Machine-learning estimates, not calculations

Calculations on F on As's site next to interstitial As in zinc-blende GaAs [F-43m] with ML-HSE06 yield a pairing energy (positive means attraction) for neutral defects of 2.09 eV.
Calculations on the lithium-nitrogen pair (Li_i–N_i) in 4H-silicon carbide with ML-estimated HSE06 yield a pairing energy (positive means attraction) for EF = Ev + Eg/2 of 1.46 eV.
Calculations on the lanthanum-yttrium pair (La_Ga–Y_Zn) in InGaZnO4 (IGZO) [P2/m] (atomically ordered alloy) with ML-HSE06 yield a pairing energy (positive means attraction) for neutral defects of 0.12 eV.
Calculations on the silver-lithium pair (Ag_Ga–Li_Ga) in monoclinic gallium(III) oxide with surrogate HSE06 yield a pairing energy (positive means attraction) for (Ag_Ga-Li_Ga)⁴⁻ formed from Ag_Ga²⁻ + Li_Ga²⁻ of -1.39 eV.
With ML-predicted HSE06, we obtain for the lanthanum-chromium pair (La_Ti–Cr_i) in antiferrodistortive STO a pairing energy (positive means attraction) for neutral defects of 2.72 eV.
With estimated HSE06, we obtain for the tantalum-tantalum pair (Ta_Zr–Ta_Zr) in monoclinic zirconium dioxide a pairing energy (positive means attraction) for (Ta_Zr-Ta_Zr)⁺ formed from Ta_Zr⁰ + Ta_Zr⁺ of 0.11 eV.
With ML-predicted HSE06, we obtain for the antimony-potassium pair (Sb_Zn–K_i) in zincite (zinc(II) oxide) a pairing energy (positive means attraction) for (Sb_Zn-K_i)⁺ formed from Sb_Zn⁺ + K_i⁺ + e⁻ of -0.27 eV.
Calculations on the carbon-nitrogen pair (C_O–N_i) in alpha-aluminum oxide with ML-HSE06 yield a pairing energy (positive means attraction) for neutral defects of 2.72 eV.
Calculations on the beryllium-sulfur pair (Be_Hf–S_O) in monoclinic hafnia with surrogate HSE06 yield a pairing energy (positive means attraction) for (Be_Hf-S_O)²⁺ formed from Be_Hf²⁻ + S_O⁴⁺ of 5.31 eV.
With estimated HSE06, we obtain for C on O's site next to Hf on Y's site in cubic Y2O3 [Ia-3] a pairing energy (positive means attraction) for EF = Ev + Eg/2 of 0.23 eV.
Calculations on the cobalt-sodium pair (Co_i–Na_i) in ceria (cerium dioxide) [Fm-3m] with ML-predicted HSE06 yield a pairing energy (positive means attraction) for (Co_i-Na_i)⁰ formed from Co_i⁻ + Na_i⁺ of 0.44 eV.
Calculations on the lanthanum-vacancy pair (La_Si–V_N) in sinoite (disilicon dinitride oxide) with ML-HSE06 yield a pairing energy (positive means attraction) for (La_Si-V_N)²⁺ formed from La_Si⁺ + V_N⁺ of 3.57 eV.